Rough figures, taken from calculations and perturbed at random

At the approximate hybrid DFT (HSE06) level, the F-F pair (F_O–F_O) in monoclinic ZrO2 [P21/c] shows a binding energy (positive if they attract) (Fermi level at the conduction band's bottom) of -0.14 eV. At the approximate hybrid DFT (HSE06) level, the vacancy-Cl pair (V_C–Cl_C) in 4H-SiC [P63mc] (remark: Cl_C–v_C(0) has rearranged away from the named sites) shows a binding energy (positive if they attract) (between neutral defects) of 3.46 eV. At the approximate hybrid DFT (HSE06) level, the Sb-Al pair (Sb_Si–Al_Si) in diamond cubic Si [Fd-3m] shows a binding energy (positive if they attract) (Al_Si(-1) + Sb_Si(+1) → Al_Si–Sb_Si(0)) of 0.69 eV. According to approximate hybrid DFT (HSE06), the Zr-Si pair (Zr_Al–Si_Al) in α-Al2O3 (remark: some electrons of Si_Al–Zr_Al(-4) may be the host's own; some electrons of Si_Al(-3) may be the host's own) has a binding energy (positive if they attract) (Si_Al(-3) + Zr_Al(-1) → Si_Al–Zr_Al(-4)) of 1.63 eV. At the approximate hybrid DFT (HSE06) level, the Sc-N pair (Sc_Hf–N_O) in monoclinic HfO2 [P21/c] shows a binding energy (positive if they attract) (Fermi level at the conduction band's bottom) of -0.82 eV. At the approximate hybrid DFT (HSE06) level, F on N's site next to a vacancy of Ga in wurtzite GaN [P63mc] shows a binding energy (positive if they attract) (F_N(+2) + v_Ga(-2) → F_N–v_Ga(0)) of 3.38 eV. At the approximate hybrid DFT (HSE06) level, Na on Zn's site next to Si on Zn's site in wurtzite ZnO [P63mc] (remark: a level of Na_Zn may be missing) shows a binding energy (positive if they attract) (Na_Zn(-1) + Si_Zn(+2) → Na_Zn–Si_Zn(+1)) of 1.78 eV. According to approximate hybrid DFT (HSE06), the vacancy-C pair (V_Al–C_As) in cubic AlAs (remark: C_As–v_Al can rearrange into a lower defect; v_Al can rearrange into a lower defect) has a binding energy (positive if they attract) (C_As(-1) + v_Al(0) → C_As–v_Al(-1)) of -0.45 eV. According to approximate hybrid DFT (HSE06), the P-P pair (P_Si–P_Si) in sinoite (Si2N2O) has a binding energy (positive if they attract) (P_Si(+1) + P_Si(+1) → P_Si–P_Si(+2)) of -0.99 eV. At the approximate hybrid DFT (HSE06) level, the vacancy-Zn pair (V_Ga–Zn_Ga) in indium gallium zinc oxide InGaZnO4 [P2/m] (ordered arrangement of the alloy atoms) (remark: the host may rearrange around Zn_Ga–v_Ga(+2); Zn_Ga–v_Ga(+2) has rearranged away from the named sites; the host may rearrange around v_Ga(0); v_Ga can rearrange into a lower defect) shows a binding energy (positive if they attract) (Zn_Ga(+1) + v_Ga(0) + h⁺ → Zn_Ga–v_Ga(+2)) of 2 eV. At the approximate hybrid DFT (HSE06) level, the In-As pair (In_Ga–As_Ga) in zinc-blende GaAs [F-43m] shows a binding energy (positive if they attract) (Fermi level at the valence band's top) of -0.2 eV. At the approximate hybrid DFT (HSE06) level, the Hf-Hf pair (Hf_Si–Hf_Si) in α-quartz SiO2 [P3221] shows a binding energy (positive if they attract) (between neutral defects) of -0.3 eV.